Values estimated by a neural network for real and hypothetical materials

orthorhombic Ge1 S19 Zn19 (space group Ccc2, orthorhombic) by ML-r²SCAN -> predicted bandgap energy 1.39 eV